## IrSiSe (Pbca)
ML-DFT-r2SCAN results
bulk modulus: 158 GPa

## Hf4CN (P2/m)
ML-DFT-r2SCAN results
bulk modulus: 168 GPa

## RbInAsTe (Cmcm)
ML-r2SCAN+rVV10 results
bulk modulus: 24 GPa

## La2PdPtAl2 (P3m1)
ML-r2SCAN+rVV10 results
bulk modulus: 80 GPa

## Gd2Si2Mo2Au4O15 (P1)
ML-DFT-r2SCAN results
bulk modulus: 64 GPa

## O12H12Cl2N2Zn (P-1)
ML-r2SCAN+rVV10 results
bulk modulus: 21 GPa

## Sc2MnGa2 (P63/mmc)
ML-DFT-r2SCAN results
bulk modulus: 81 GPa

## YNiAl5 (P4/mmm)
ML-DFT-r2SCAN results
bulk modulus: 98 GPa